Task: estimate the ML-DFT-r2SCAN result for amorphous SiO2/HfO2 with an oxide layer of 75% Pr and 25% Li (remark: a learned potential made the glass; this method failed a lab check; the HfO2 is largely crystalline).
Answer: ΔV_th -0.718 V

Task: estimate the ML-DFT-r2SCAN result for Si-Mg-Ta-O-N glass (cation ratio Si:Mg:Ta = 39:34:27, N/(N+O) = 0.1) (remark: a learned potential made the glass).
Answer: ΔE_f -2.74 eV per atom

Task: estimate the ML-r2SCAN+rVV10 result for As5 Ba8 Cl1 (#82).
Answer: predicted E_gap 1.33 eV

Q: What does ML-HSE06 + spin-orbit coupling give for InxGa1−xAs (x = 0.875)/InxAl1−xAs (x = 0.75), pseudomorphic on GaSb(001) (remark: this method failed a lab check)?
A: The band offset CBM(In0.75Al0.25As) − CBM(In0.875Ga0.125As) is 0.33 eV.